At the ML-r2SCAN and HSE06 level, F8Ni2Pd (space group No. 142) shows a static dielectric constant ε_0 of 5.31. According to ML-DFT (r2SCAN), TbB3O6 (space group Ibam) has a static dielectric constant ε_0 of 8.2. According to ML-r2SCAN and r2SCAN+rVV10, MgS4Y2 (space group No. 15) has a static dielectric constant ε_0 of 14.8. At the ML-r2SCAN+U and PBEsol+U level, Mn4O7 (space group No. 2) shows a static dielectric constant ε_0 of 20.0. At the ML-DFT (r2SCAN) level, P2O5 (space group Pmmn) shows a static dielectric constant ε_0 of 5.91. According to ML-r2SCAN+U, with HSE06's ε∞, Dy2NiMnO6 (space group P21/c) has a static dielectric constant ε_0 of 16.6. At the ML-DFT (r2SCAN) level, NaAlSi2Te6 (space group P1) shows a static dielectric constant ε_0 of 10.1. At the ML-r2SCAN and r2SCAN+rVV10 level, CdCsPrTe3 (space group No. 63) shows a static dielectric constant ε_0 of 12.0.